Properties predicted by machine learning for known or invented materials:

According to ML-r²SCAN, SrCaF2 in Amm2 (at 300 K) has a lattice component of thermal diffusivity of 2.16 mm²/s. At the ML-r²SCAN level, monoclinic Ni3(CO3)2(OH)2 in P2_1/c (300 K) shows a lattice component of thermal diffusivity of 2.18 mm²/s. At the ML-r²SCAN+U level, orthorhombic In2MoSbO8 in Cmmm (300 K) shows a lattice component of thermal diffusivity of 9.0 mm²/s. At the ML-r²SCAN+U level, orthorhombic DyCoO3 in Pnma (300 K) shows a lattice component of thermal diffusivity of 3.49 mm²/s. At the ML-r²SCAN level, Mg5ZnAs4 in Pmmn (at 300 K) shows a lattice component of thermal diffusivity of 0.88 mm²/s. According to ML-r²SCAN+U, CaMo2S5 in Cmcm (at 300 K) has a lattice component of thermal diffusivity of 1.85 mm²/s. At the ML-r²SCAN level, tetragonal Ti3V3Zn2In3O20 in P4bm (300 K) shows a lattice component of thermal diffusivity of 0.90 mm²/s. At the ML-r²SCAN level, orthorhombic ordered Mg2.5Zn0.5P2 in Fmm2 (300 K) shows a lattice component of thermal diffusivity of 1.02 mm²/s. At the ML-r²SCAN level, monoclinic SrMg3(As2O7)2 in P2_1/c (300 K) shows a lattice component of thermal diffusivity of 1.18 mm²/s. According to ML-r²SCAN+rVV10, monoclinic CsLuP2Se7 in C2 (300 K) has a lattice component of thermal diffusivity of 0.346 mm²/s. According to ML-r²SCAN+rVV10, trigonal ThSnCl6 in P-31c (300 K) has a lattice component of thermal diffusivity of 0.41 mm²/s. At the ML-r²SCAN level, orthorhombic AgAlTeS in I2_12_12_1 (300 K) shows a lattice component of thermal diffusivity of 0.44 mm²/s. At the ML-r²SCAN level, monoclinic Ac4Mg2Zr2MnGa2O16 in P2_1/c (300 K) shows a lattice component of thermal diffusivity of 1.15 mm²/s. At the ML-r²SCAN+rVV10 level, Ta2Cr3TeO12 in R-3m (at 300 K) shows a lattice component of thermal diffusivity of 3.46 mm²/s. At the ML-r²SCAN level, monoclinic ZnYAgSe3 in P2_1/m (300 K) shows a lattice component of thermal diffusivity of 0.56 mm²/s. According to ML-r²SCAN, Sr2Mg2O2TeSe in P3m1 (at 300 K) has a lattice component of thermal diffusivity of 2.73 mm²/s. According to ML-r²SCAN, trigonal ZnAl2C2 in P-3m1 (300 K) has a lattice component of thermal diffusivity of 4.3 mm²/s. According to ML-r²SCAN, triclinic Cd2FeSn4As8 in P1 (300 K) has a lattice component of thermal diffusivity of 2.94 mm²/s. At the ML-r²SCAN level, orthorhombic CuGa2O4 in Imma (300 K) shows a lattice component of thermal diffusivity of 7.3 mm²/s. According to ML-r²SCAN, monoclinic PtSnO4 in Cm (300 K) has a lattice component of thermal diffusivity of 15.4 mm²/s. At the ML-r²SCAN+rVV10 level, tetragonal Ba4In2Te2O5 in P4/mbm (300 K) shows a lattice component of thermal diffusivity of 1.17 mm²/s. According to ML-r²SCAN, hexagonal La3Cu3PtAuO10 in P-6m2 (300 K) has a lattice component of thermal diffusivity of 2.07 mm²/s. At the ML-r²SCAN+U level, monoclinic BeSb2O6 in C2/m (300 K) shows a lattice component of thermal diffusivity of 10.5 mm²/s. At the ML-r²SCAN+U+rVV10 level, monoclinic NaCo2AgCl6 in Cc (300 K) shows a lattice component of thermal diffusivity of 0.41 mm²/s.